# Machine-learning estimates for real and hypothetical materials (not calculations)

Compound; Space group; Theory; Plasma energy [eV]
hexagonal Mg6Ce2Si3; P-62m; ML-r²SCAN; 1.18
trigonal PdNiSb2; P-3m1; ML-r²SCAN; 6.18
Y6NiP2As3; C2/m; ML-r²SCAN; 2.12
YMn4S6; Cmcm; ML-r²SCAN; 1.38